Estimates from a network trained on simulations for known or invented materials (not calculations).

compound; space group; case; method; result
La2O9S2; P-1; La vacancy hopping, ion charge: 3, path: the easiest; ML-r²SCAN on a learned potential's paths; barrier height for migration 2.89 eV
Al2Ru13(001) surface; C2; -; ML-RPBE; DFT-RPBE adsorption energy E_ads of N -0.53 eV